Machine-learning estimates, not calculations

Task: estimate the ML-predicted HSE06 result for lanthanum at a hafnium site next to interstitial chromium in monoclinic HfO2 (P21/c).
Answer: energy released by the reaction La_Hf(-1) + Cr_i(-2) → La_Hf–Cr_i(-3) -0.05 eV